Approximate values: calculated results with some random noise added.

The short answer is that the approximate r2SCAN minimum segregation energy for the Ti impurity in Ag at T = 450 K is about -0.2 eV.
We report the approximate HSE06+SOC barrier height for holes going from CdS₀.₁₂₅Se₀.₈₇₅ to CdS₀.₄₃₇₅Te₀.₅₆₂₅ for CdS₁₋ₓSeₓ (x = 0.875)/CdS₁₋ₓTeₓ (x = 0.5625), strained to ZnTe (001) as about -0.6 eV.
Entry for Zn_Al or Zn_Ga at the Al₀.₂₅Ga₀.₇₅N/GaN(0001) interface (impurity sheet density 2.85×10¹⁴ cm⁻²): approximate r2SCAN bulk-to-interface segregation energy ΔE_seg (Al₀.₂₅Ga₀.₇₅N bulk reference) = -0.04 eV.
With exchange and correlation described by approximate HSE06, the E_b (Ca_Hf[2−] + Cuᵢ[1−] -> (Ca_Hf-Cuᵢ)[3−], positive = bound) for the Ca-Cu pair (Ca_Hf–Cuᵢ) in monoclinic HfO₂ (P2₁/c, monoclinic) is 0.18 eV.
The change in the band discontinuities ΔE_v and ΔE_c (Al₀.₂₅Ga₀.₇₅As minus GaAs) that approximate r2SCAN assigns to the Al₀.₂₅Ga₀.₇₅As/GaAs(001) heterojunction with an interfacial Sb_As defect (impurity sheet density 1.56×10¹⁴ cm⁻²) is about 0.02 eV.
The approximate PBE0 functional places the E_b (Al_Hf[0] + Sr_Hf[0] -> (Al_Hf-Sr_Hf)[0], positive = bound) for Al on Hf's site next to Sr on Hf's site in monoclinic HfO2 (P21/c) (remark: the host may rearrange around Al_Hf–Sr_Hf(0); the host may rearrange around Sr_Hf(0)) at 1.56 eV.
For the (2+/1+) charge transition level above the VBM for the Hf-S pair (Hf_Si–S_O) in alpha-quartz SiO₂ (remark: the host may rearrange around Hf_Si–S_O(+2)), the approximate r2SCAN value is about 0.5 eV.
In the case of diffusion of interstitial Ge in diamond-cubic Si (Fd3̄m, cubic, net charge 0), the 3D migration barrier from approximate r2SCAN is about 0.21 eV.
Approximate r2SCAN | diffusion of interstitial Ti in monoclinic ZrO₂ (P2₁/c, monoclinic, doubly positive) (remark: If the spin changes on the way, to 2 unpaired electrons, the barrier in HSE06 could be as low as 2.35 eV) | E_m (3D, upper bound) | about 2.61 eV
For the partition energy E_part (in In₀.₅Al₀.₅As − in In₀.₅Ga₀.₅As) of the In₀.₅Al₀.₅As/In₀.₅Ga₀.₅As(001) heterojunction with an interfacial S_As defect (impurity sheet density 1.44×10¹⁴ cm⁻²), approximate HSE06 yields about 0.06 eV.
For B1 MgO(100) with a TiO₂(100) (P4₂/mnm) overlayer, the work of separation at the approximate r2SCAN+rVV10 level of theory is about 1.5 J/m^2.
Q: What is the approximate r2SCAN ΔE relative to the closest pair (lowest found, q = +1, d = 4.35 Å) for N on C's site next to Si on C's site in 4H-SiC (P63mc)? A: 0.11 eV.
As for the N-Sn pair (N_C–Sn_C) in C (Fd3̄m, cubic), the E_b (neutral pair from neutral constituents, positive = bound) with approximate HSE06 comes out at 1.40 eV.
Going by approximate r2SCAN, the minimum segregation energy for the I impurity in W at T = 700 K should be about -3.21 eV.
